Ga4Sb3P (space group I-42m); ML-r2SCAN+rVV10 shifted to the HSE06 gap; predicted absorption edge offset above Eg 0.091 eV
Mg3Pb2S6Sr (space group P-1); ML-r2SCAN+rVV10 shifted to the HSE06 gap; predicted absorption edge offset above Eg 0.260 eV